Estimated by a model fitted to DFT

cubic V<sub>3</sub>Sb(110)/antiperovskite Ti<sub>3</sub>InN(110) interface
functional: ML-predicted r2SCAN+rVV10
work of separation W<sub>sep</sub>: 4.8 J/m²

TiAl(101) on Ta2C(0001) (anti-CdI2 structure)
functional: ML-predicted r2SCAN+rVV10
remark: this method has passed no lab check, and failed one on pairs that react
work of separation W<sub>sep</sub>: 4.5 J/m²

hexagonal Sc<sub>5</sub>Si<sub>3</sub>(10-10)/palmierite-type Ba<sub>3</sub>V<sub>2</sub>O<sub>8</sub>(01-12) interface
functional: ML-predicted r2SCAN+rVV10
remark: this method failed a lab check: work of separation
work of separation W<sub>sep</sub>: 1.44 J/m²

P6/mmm YbSi2(10-11) on Fm-3m HfC(100)
functional: ML-predicted r2SCAN+rVV10
work of separation W<sub>sep</sub>: 1.62 J/m²

tetragonal NbTe<sub>4</sub>(111)/fcc Rh(111) interface
functional: ML-predicted r2SCAN+rVV10
work of separation W<sub>sep</sub>: 2.38 J/m²

hexagonal TlInS<sub>2</sub>(0001)/tetragonal Cu<sub>2</sub>ZnGeSe<sub>4</sub>(101) interface
functional: ML-predicted r2SCAN+rVV10
work of separation W<sub>sep</sub>: 0.28 J/m²

P21/c MoO2(010) on P-31m Ta2N(11-2-1)
functional: ML-predicted r2SCAN+rVV10
work of separation W<sub>sep</sub>: 3.06 J/m²

delafossite PtCoO<sub>2</sub>(0001)/β-W(111) interface
functional: ML-predicted r2SCAN+rVV10
work of separation W<sub>sep</sub>: 7.03 J/m²

cubic Sc<sub>3</sub>InN(110)/hexagonal Pd<sub>2</sub>Si(11-21) interface
functional: ML-predicted r2SCAN+rVV10
work of separation W<sub>sep</sub>: 2.68 J/m²

Ru(0001) on polar orthorhombic hafnia-type HfO<sub>2</sub>(110)
functional: ML-predicted r2SCAN+rVV10
remark: this method failed a lab check: a work of adhesion's change between two substrates
work of separation W<sub>sep</sub>: 1.99 J/m²

fcc Al(111)/hexagonal K<sub>3</sub>P(0001) interface
functional: ML-predicted r2SCAN+rVV10
remark: this method failed a lab check: work of separation
work of separation W<sub>sep</sub>: 0.43 J/m²

NaTl-type LiGa(110)/cubic CoO(100) interface
functional: ML-predicted r2SCAN+rVV10
remark: this method failed a lab check: work of separation
work of separation W<sub>sep</sub>: 0.92 J/m²

tetragonal PbClF(001)/rhombohedral NaTmS<sub>2</sub>(10-14) interface
functional: ML-predicted r2SCAN+rVV10
work of separation W<sub>sep</sub>: 0.65 J/m²

P4/mmm TiAl(110) on P-3m1 SrMg2N2(10-11)
functional: ML-predicted r2SCAN+rVV10
remark: this method failed a lab check: work of separation
work of separation W<sub>sep</sub>: 1.11 J/m²

AlB2-type ThNi<sub>2</sub>(10-11)/orthorhombic Ir<sub>2</sub>Si(001) interface
functional: ML-predicted r2SCAN+rVV10
work of separation W<sub>sep</sub>: 4.17 J/m²

AgMg(110) on HfC(001)
functional: ML-predicted r2SCAN+rVV10
remark: this method has passed no lab check, and failed one on pairs that react
work of separation W<sub>sep</sub>: 1.69 J/m²